Properties predicted by machine learning for real and hypothetical materials (not calculations).

Calculations on ZrRh3 on Si(110), with segregated Pt with ML-r2SCAN with HSE06 band edges (remark: this method failed a lab check) yield a barrier height ΦBn of 0.68 eV. Calculations on Rh(001) on CaTiO3(100) (orthorhombic perovskite structure) with ML-r2SCAN+rVV10 (remark: this method failed a lab check) yield an ideal work of separation of 1.49 J/m². Calculations on a neutral W vacancy in WO3 (P21/m) (W-rich) with ML-r2SCAN+rVV10 yield an E_form of 13.57 eV. Calculations on Mg3Mn2H16 (P-4) with ML-r2SCAN meta-GGA yield a hole eff. mass of 7.6 m_0. With ML-r2SCAN+rVV10, we obtain for Zn (0001)/single-layer ZrSe2 an unrelaxed work of adhesion of 0.56 J/m². With ML-r2SCAN+D3, we obtain for non-crystalline Ge24Si5Te71 (remark: a learned potential made the glass) a ΔEf of 0.07 eV/atom. Calculations on a neutral W vacancy in WRu2Pt (P4/mmm) (W-rich) with ML-r2SCAN meta-GGA yield an E_form of 2.41 eV. Calculations on the (02-21) surface of FeMnTe2 (P-3m1) with ML-r2SCAN meta-GGA yield a work function φ of 4.56 eV.